Surrogate-model predictions for possibly hypothetical materials (not calculations).

Q: What does ML-r²SCAN give for Ga2Ba5As (I4/mcm)?
A: The average sound velocity is 1.73 km/s.

Task: estimate the ML-r²SCAN result for Ta15Mn (P-6m2).
Answer: average sound velocity 2.21 km/s